# Predictions of a model fitted to DFT for materials that may not exist (not first-principles results)

## Pnma PtSi(101) on R-3m Ga4C3(0001)
ML-r²SCAN+rVV10 with HSE06 band edges results
remark: this method failed a lab check
Schottky barrier Φn: 0.81 eV

## BaCuF4 (I4/mcm)
ML-HSE06 results
optical permittivity ε_opt: 2.22

## Zr4GaN3 (P63/mmc)
ML-r²SCAN results
estimated energy gap: 0.00 eV

## SeZr2Rh2PtIn3(131) slab (Amm2)
ML-LDA results
specific surface energy: 1.34 J/m²

## Sc2MoO6 (P-31m), N incorporated on the O sublattice, in the growth that favours it most
ML-r²SCAN with HSE06 band edges results
remark: further charges may be stable
defect formation energy at mid-gap: 3.05 eV

## Ba4NiSb3O12 (Im-3m)
ML-r²SCAN results
remark: without LO-TO splitting
highest Γ-point phonon frequency: 674 cm⁻¹

## amorphous C34Ge34H32 at 2.447 g/cm³
ML-r²SCAN+rVV10 results
remark: a learned potential made the glass
elastic modulus: 173 GPa

## Cu2Au6Zn(001) slab (C2/m)
an ML model of the study of adsorption in HSE06 (starting from r²SCAN+rVV10's structures) results
DFT-HSE06 adsorption energy of atomic hydrogen: 0.19 eV

## NbN (100)/single-layer GaTe contact
ML-r²SCAN+rVV10 results
unrelaxed work of separation W_sep: 0.86 J/m²

## Zn2TeBr2 (I41md)
ML-r²SCANh results
enthalpy of formation: -0.83 eV atom⁻¹

## NiZnSi (P4/nmm)
ML-r²SCAN results
shear elastic modulus: 44.5 GPa

## ScCuGa5 (P4/mmm)
ML-r²SCAN results
bulk modulus K: 87 GPa

## HgB6As3P5 (P-1)
ML-HSE06 results
low-frequency dielectric constant: 11.1

## Hg0.6875Cd0.0625Mg0.25S0.6875Te0.3125/AlAs on Zn0.625Cd0.375Se(001)
ML-HSE06 with spin–orbit coupling results
remark: this method failed a lab check
conduction-band edge of AlAs above that of Hg0.6875Cd0.0625Mg0.25S0.6875Te0.3125: 1.09 eV

## Al10Cu3Ni5(40-1) slab (C2/m)
ML-r²SCAN results
work function Φ: 4.50 eV

## YB4 (110) (P4/mbm)/MoO3 (100) (Pnma) stack
ML-r²SCAN+rVV10 with HSE06 band edges results
remark: this method failed a lab check
Schottky barrier Φn: 0.21 eV